Crystal & Space group & Theory & Result \\
\hline
Sn$_3$Sb$_2$SeI$_4$ & R3m & ML-DFT (r2SCAN) & ε$_{elec}$ from r2SCAN 11.4 \\
La$_2$PbAlS$_4$ & Pm & ML-hybrid DFT (HSE06) & estimated energy gap 0.29 eV \\